These calculated values have been blurred a little, so none is exact.

In the approximate r2SCAN description of Hg in Ag at 650 K, the grain boundary segregation free energy is -0.06 eV.
Checked the approximate r2SCAN segregation energy E_seg from the In0.5Ga0.5P interior for Se replacing As or P at the interface of In0.5Ga0.5P grown on GaAs(001) (0.78×10¹⁴ cm⁻²) and got 0.0 eV.
For N on O's site next to a vacancy of Al in α-Al2O3 (R-3c) (remark: N_O–v_Al can rearrange into a lower defect; N_O(+4) may not be converged; v_Al(+3) can rearrange into a lower defect; the host may rearrange around v_Al(+3); v_Al can rearrange into a lower defect), we find the approximate HSE06 pairing energy for Fermi level at the valence band maximum (> 0 is attractive) to be 4.52 eV.
This section concerns the boron dopant replacing germanium at film site 5, next to 5 Ti and 3 Ge atoms, in sample 3 of an amorphous Ti0.50Ge0.50 contact to germanium, whose dopant segregation energy referenced to the bulk in approximate r2SCAN (VASP, relaxed) is 0.40 eV.
Applied to V_W-mediated Ni_W diffusion in wolfram, approximate r2SCAN gives the vacancy formation energy as about 3.8 eV.
